Estimates from a network trained on simulations for materials that may not exist:

Within ML-DFT (r2SCAN), CdZn7O8 (110) (space group F-43m, no. 216) is found to have a surface energy of 1.09 J/m2.